Estimates for ideal, clean interfaces

compound, theory, remark, work of separation per unit area [J m-2]
MgO2H2 (0001) on cubic ZrO2 (111), ML-estimated r2SCAN+rVV10, -, 0.5
tetragonal YSi2 (101) on BaH2 (100), ML-estimated r2SCAN+rVV10, this method failed a lab check: work of separation, 1.2
ThP (100) on Zr5Ge3 (10-10), ML-estimated r2SCAN+rVV10, -, 2.6
Ru (0001) on YGa2 (11-20), ML-estimated r2SCAN+rVV10, -, 3.6